# Learned estimates of DFT results for possibly hypothetical materials (not first-principles results)

ML-DFT-r2SCAN predicts that LuH18C12N3O9 [P21] has a r2SCAN band gap without spin-orbit coupling of 3.71 eV.

ML-DFT-r2SCAN gives Ba4PbF10 [I4/m] a r2SCAN band gap without spin-orbit coupling of 5.94 eV.

ML-DFT-r2SCAN predicts that NaAg2LuF8 [P-1] has a r2SCAN band gap without spin-orbit coupling of 1.10 eV.

ML-DFT-r2SCAN gives Pb6CaWO10 [P2] a r2SCAN band gap without spin-orbit coupling of 2.48 eV.

ML-DFT-r2SCAN gives Mg7CdSn8Mo8Se6S42 [P-1] a r2SCAN band gap without spin-orbit coupling of 1.12 eV.

ML-DFT-r2SCAN predicts that C8H12Cl2O6 [P21/c] has a r2SCAN band gap without spin-orbit coupling of 4.97 eV.

ML-DFT-r2SCAN gives RbTaWO6 [Imma] a r2SCAN band gap without spin-orbit coupling of 3.22 eV.

ML-DFT-r2SCAN gives SrPdSiO5 [C2/c] a r2SCAN band gap without spin-orbit coupling of 0.36 eV.

ML-DFT-r2SCAN gives Sc4Se5S [Immm] a r2SCAN band gap without spin-orbit coupling of 0.23 eV.

ML-DFT-r2SCAN predicts that LaYMoO6 [P312] has a r2SCAN band gap without spin-orbit coupling of 2.90 eV.

ML-DFT-r2SCAN predicts that Ho(C2O4)F·4H2O [C2/c] (remark: 4f levels left out) has a r2SCAN band gap without spin-orbit coupling of 4.81 eV.

ML-DFT-r2SCAN gives LiMgSbTe3 [Cm] a r2SCAN band gap without spin-orbit coupling of 1.18 eV.

ML-DFT-r2SCAN predicts that Tl2MnBr6 [R-3] has a r2SCAN band gap without spin-orbit coupling of 0.50 eV.

ML-DFT-r2SCAN gives Fr2PbBr2Cl2 [P21/c] a r2SCAN band gap without spin-orbit coupling of 3.23 eV.

ML-DFT-r2SCAN predicts that TeO (tellurium(II) oxide) [P1] has a r2SCAN band gap without spin-orbit coupling of 1.31 eV.

ML-DFT-r2SCAN predicts that LaGaTe2 [P21/m] has a r2SCAN band gap without spin-orbit coupling of 1.16 eV.

ML-DFT-r2SCAN gives K3Ag3As2 [R-3m] a r2SCAN band gap without spin-orbit coupling of 1.36 eV.

ML-DFT-r2SCAN gives CrH4C6O3 [P-1] a r2SCAN band gap without spin-orbit coupling of 2.69 eV.

ML-DFT-r2SCAN predicts that CuAuAl2O4 [P-6m2] has a r2SCAN band gap without spin-orbit coupling of 1.27 eV.

ML-DFT-r2SCAN gives BaSn2NbO6(O2) [P2/m] a r2SCAN band gap without spin-orbit coupling of 0.93 eV.

ML-DFT-r2SCAN gives C6H9NBr3P [P21] a r2SCAN band gap without spin-orbit coupling of 2.78 eV.

ML-DFT-r2SCAN predicts that Cs3Sn2Cl7 [I4/mmm] has a r2SCAN band gap without spin-orbit coupling of 1.42 eV.

ML-DFT-r2SCAN predicts that Tl2H2S [C2/c] has a r2SCAN band gap without spin-orbit coupling of 1.37 eV.

ML-DFT-r2SCAN predicts that C15H18N2O2 [P21/c] has a r2SCAN band gap without spin-orbit coupling of 3.24 eV.

ML-DFT-r2SCAN predicts that LiAgZrSe3 [P21/m] has a r2SCAN band gap without spin-orbit coupling of 0.77 eV.

ML-DFT-r2SCAN gives Te9H15Se3O [P-1] a r2SCAN band gap without spin-orbit coupling of 0.48 eV.

ML-DFT-r2SCAN predicts that K2Ag6I7Br [Fddd] has a r2SCAN band gap without spin-orbit coupling of 2.22 eV.

ML-DFT-r2SCAN gives Cs4HgSeBr8Cl2 [P21/c] a r2SCAN band gap without spin-orbit coupling of 2.22 eV.

ML-DFT-r2SCAN gives Ga5Ag9Te7Se3 [C2] a r2SCAN band gap without spin-orbit coupling of 0.51 eV.

ML-DFT-r2SCAN gives Cs9Na7AgI14Br3 [R-3m] a r2SCAN band gap without spin-orbit coupling of 3.73 eV.

ML-DFT-r2SCAN predicts that Zn2BiSbO6 [P21/c] has a r2SCAN band gap without spin-orbit coupling of 2.87 eV.

ML-DFT-r2SCAN gives CuRhS2 [P21/m] a r2SCAN band gap without spin-orbit coupling of 0.81 eV.